# Estimates from a network trained on simulations for real and hypothetical materials (not first-principles results)

We ran ML-r2SCAN+rVV10 on non-crystalline BiLaSb (atomic ratio Bi:La:Sb = 72:24:4) (remark: a learned potential made the glass) and found that its density is 7.8 g/cm³. We ran ML-r2SCAN+rVV10 on glassy Al–Si–Zr–O–N (17.7 at.% Al, 15.7 at.% Si, 7.8 at.% Zr, 29.4 at.% O and 29.4 at.% N) (remark: a learned potential made the glass) and found that its density is 3.6 g/cm³. We ran ML-r2SCAN+rVV10 on amorphous Ta86O9Al5 oxide (remark: a learned potential made the glass) and found that its density is 7.1 g/cm³. When amorphous Cu55W23Si14Nb8 is calculated with ML-r2SCAN (remark: a learned potential made the glass), the density is 11.0 g/cm³. We ran ML-r2SCAN+rVV10 on amorphous Al92Y8 oxide (remark: a learned potential made the glass) and found that its density is 3.4 g/cm³. We ran ML-r2SCAN+rVV10 on glassy AsSbSe (atomic ratio As:Sb:Se = 15:29:56) (remark: a learned potential made the glass) and found that its density is 5.0 g/cm³. We ran ML-r2SCAN+rVV10 on amorphous Ge21Se45S23Te11 (remark: a learned potential made the glass) and found that its density is 3.9 g/cm³. We ran ML-r2SCAN+rVV10 on glassy Pb₃₉.₆Ti₃.₈La₃.₈O₅₂.₈ (remark: a learned potential made the glass) and found that its density is 7.7 g/cm³. We ran ML-r2SCAN+rVV10 on glassy Zr–Si–Nb–Hf–O–N (9.7 at.% Zr, 9 at.% Si, 9 at.% Nb, 8.3 at.% Hf, 39.7 at.% O and 24.4 at.% N) (remark: a learned potential made the glass) and found that its density is 5.9 g/cm³. We ran ML-r2SCAN+rVV10 on glassy Ti₂₁.₄Ba₈.₇Ge₃.₆Si₂.₅O₆₃.₈ (remark: a learned potential made the glass) and found that its density is 4.3 g/cm³. We ran ML-r2SCAN+rVV10 on glassy Sr₃₅.₄Nb₈.₃O₅₆.₂ (remark: a learned potential made the glass) and found that its density is 4.5 g/cm³. We ran ML-r2SCAN+rVV10 on glassy La₂₇.₁Al₅.₉Hf₃.₅B₂.₈O₆₀.₇ (remark: a learned potential made the glass) and found that its density is 6.0 g/cm³. When glassy Si₂₉.₆Ba₅.₆O₆₄.₈ is calculated with ML-r2SCAN+rVV10 (remark: a learned potential made the glass), the density is 2.9 g/cm³. We ran ML-r2SCAN+rVV10 on amorphous B86Si8Pt6 oxide (remark: a learned potential made the glass) and found that its density is 2.3 g/cm³. When amorphous B65Ca28Sc7 oxide is calculated with ML-r2SCAN+rVV10 (remark: a learned potential made the glass), the density is 2.6 g/cm³. When amorphous Si62Y38 oxynitride with 65% N is calculated with ML-r2SCAN+rVV10 (remark: a learned potential made the glass), the density is 3.9 g/cm³. We ran ML-r2SCAN+rVV10 on amorphous Nb55La36Al9 oxide (remark: a learned potential made the glass) and found that its density is 5.2 g/cm³. We ran ML-r2SCAN+rVV10 on glassy Si–Ta–O–N (34.4 at.% Si, 3.4 at.% Ta, 31.7 at.% O and 30.5 at.% N) (remark: a learned potential made the glass) and found that its density is 3.4 g/cm³. When glassy Nb₁₇.₈Y₁₂.₅Al₂.₆O₆₇.₁ is calculated with ML-r2SCAN+rVV10 (remark: a learned potential made the glass), the density is 4.9 g/cm³. When glassy SiAsTeSe (atomic ratio Si:As:Te:Se = 20:25:17:38) is calculated with ML-r2SCAN+rVV10 (remark: a learned potential made the glass), the density is 4.0 g/cm³. When glassy Hf₁₉.₁La₆.₇Zr₆.₇Mg₂.₈O₆₄.₆ is calculated with ML-r2SCAN+rVV10 (remark: a learned potential made the glass), the density is 7.7 g/cm³. When amorphous In59Sn37Zn4 oxide is calculated with ML-r2SCAN+rVV10 (remark: a learned potential made the glass), the density is 6.7 g/cm³. We ran ML-r2SCAN+rVV10 on amorphous Ta50Zr43Ba7 oxide (remark: a learned potential made the glass) and found that its density is 6.8 g/cm³. When non-crystalline CoTaSiB (atomic ratio Co:Ta:Si:B = 54:15:12:19) is calculated with ML-r2SCAN (remark: a learned potential made the glass), the density is 9.9 g/cm³. When glassy Si₁₇.₈B₈.₅Zr₄.₆La₄.₆O₆₄.₅ is calculated with ML-r2SCAN+rVV10 (remark: a learned potential made the glass), the density is 3.2 g/cm³. When amorphous Al68Ti32 oxide is calculated with ML-r2SCAN+rVV10 (remark: a learned potential made the glass), the density is 3.5 g/cm³. When non-crystalline FeWP (atomic ratio Fe:W:P = 79:14:7) is calculated with ML-r2SCAN (remark: a learned potential made the glass), the density is 9.6 g/cm³. When glassy GaSe (atomic ratio Ga:Se = 31:69) is calculated with ML-r2SCAN+rVV10 (remark: a learned potential made the glass), the density is 4.6 g/cm³. We ran ML-r2SCAN+rVV10 on glassy Ga₂₄.₃Sn₁₃.₁O₆₂.₆ (remark: a learned potential made the glass) and found that its density is 5.9 g/cm³. When glassy Sn₂₈.₃Zn₄.₉Ge₁.₇O₆₅ is calculated with ML-r2SCAN+rVV10 (remark: a learned potential made the glass), the density is 6.4 g/cm³. We ran ML-r2SCAN+rVV10 on glassy GaSbSe (atomic ratio Ga:Sb:Se = 14:23:63) (remark: a learned potential made the glass) and found that its density is 5.0 g/cm³. We ran ML-r2SCAN on amorphous tungsten-germanium-boron (9 at.% W, 55 at.% Ge and 36 at.% B) (remark: a learned potential made the glass) and found that its density is 6.4 g/cm³.